Estimates from a network trained on simulations for real and hypothetical materials (not simulated directly):

We ran ML-r²SCAN and HSE06 on MgSn(PO₄)₂ in P2/m, no. 10 and found that its static dielectric constant ε_0 is 7.

When ZrNb₄O₈ in P6̄m2, no. 187 is calculated with ML-r²SCAN and HSE06, the static dielectric constant ε_0 is 16.

We ran ML-HSE06 on CsLuBeF₆ in P2₁/m, no. 11 and found that its static dielectric constant ε_0 is 7.

When AgBe2AlO4 in I-42m is calculated with ML-r2SCAN, the static dielectric constant ε_0 is 8.

We ran ML-r2SCAN on NiGeO3 in R3c and found that its static dielectric constant ε_0 is 12.

When Cr₂N₃ in C2/c, no. 15 is calculated with ML-PBEsol+U, the static dielectric constant ε_0 is 39.

When Ba2ZnIrO6 in R-3m is calculated with ML-r2SCAN, the static dielectric constant ε_0 is 24.

We ran ML-r²SCAN+U and HSE06 on Rb₃FeF₆ in Fm3̄m, no. 225 and found that its static dielectric constant ε_0 is 7.

We ran ML-r²SCAN+U and HSE06 on HgMn₂F₆ in P3̄1m, no. 162 and found that its static dielectric constant ε_0 is 8.

We ran ML-r2SCAN on CuIn₃P₂S₂ in Fmm2, no. 42 and found that its static dielectric constant ε_0 is 13.

When Li2MgPtS4 in Pmn21 is calculated with ML-r²SCANh, the static dielectric constant ε_0 is 8.

We ran ML-r2SCAN on Hg₁₅Ni₁₃O₂₈ in P3̄, no. 147 and found that its static dielectric constant ε_0 is 13.

We ran ML-r²SCAN and r²SCAN+rVV10 on RbLaMgZnTe₃Se in Cmcm, no. 63 and found that its static dielectric constant ε_0 is 12.

We ran ML-r²SCANh on Cs₃Pb₄(N₃)₃F₈ in C2/m, no. 12 and found that its static dielectric constant ε_0 is 12.

We ran ML-r²SCAN and r²SCAN+rVV10 on Rb₂O₂ in Immm, no. 71 and found that its static dielectric constant ε_0 is 5.7.

When CaLu₂O₄ in Pnma, no. 62 is calculated with ML-r²SCAN, with HSE06's ε∞, the static dielectric constant ε_0 is 23.

We ran ML-r2SCAN on K₃Y₂ScTe₆ in C2/m, no. 12 and found that its static dielectric constant ε_0 is 13.

When Ga7AlO12 in R-3 is calculated with ML-r²SCAN and r²SCAN+rVV10, the static dielectric constant ε_0 is 13.

We ran ML-r2SCAN on HgGa₂SeS₃ in P1, no. 1 and found that its static dielectric constant ε_0 is 11.

We ran ML-r²SCAN and r²SCAN+rVV10 on CsHoSiS4 in P212121 and found that its static dielectric constant ε_0 is 9.

When Na₂Zn₃F₈ in C2/m, no. 12 is calculated with ML-r²SCANh, the static dielectric constant ε_0 is 5.8.

When Rb₂UNp₂Se₆ in C2/m, no. 12 is calculated with ML-r²SCAN and r²SCAN+rVV10, the static dielectric constant ε_0 is 11.

When Sc2Hf2O7 in P21 is calculated with ML-r2SCAN, the static dielectric constant ε_0 is 23.

We ran ML-r2SCAN on RbLaO₂ in R3̄m, no. 166 and found that its static dielectric constant ε_0 is 20.

When Y₃Si₃Te₃N₅ in C2/c, no. 15 is calculated with ML-r²SCAN and r²SCAN+rVV10, the static dielectric constant ε_0 is 17.

When RbSc₂NbO₆ in R3̄, no. 148 is calculated with ML-PBE0, the static dielectric constant ε_0 is 14.

When 6H-A phase of Ba₃NiSb₂O₉ is calculated with ML-r²SCAN+U and HSE06, the static dielectric constant ε_0 is 18.

We ran ML-r2SCAN on NaLaTiO4 in P4/nmm and found that its static dielectric constant ε_0 is 30.

We ran ML-r²SCAN and HSE06 on CsGd(PtO₃)₂ in P1̄, no. 2 and found that its static dielectric constant ε_0 is 9.

When Na₂Se₃ in P6₃/m, no. 176 is calculated with ML-r²SCAN and r²SCAN+rVV10, the static dielectric constant ε_0 is 10.

We ran ML-r2SCAN on Y₂ZrO₅ in Ima2, no. 46 and found that its static dielectric constant ε_0 is 15.

We ran ML-r²SCAN and HSE06 on EuLiO2 in Cmcm and found that its static dielectric constant ε_0 is 16.